Machine-learning estimates, not calculations

- monoclinic HfO2 [P2_1/c, No. 14], defect pair of an As substitutional on Hf and a Br substitutional on O: ML-estimated HSE06 binding energy of the complex for (As_Hf–Br_O)⁰ from As_Hf⁻¹ + Br_O⁺¹ (> 0 is attractive) 1.17 eV
- 4H-SiC [P63mc], Bi on Si's site next to interstitial O: estimated HSE06 binding energy of the complex for Fermi level at the valence band maximum (> 0 is attractive) -0.28 eV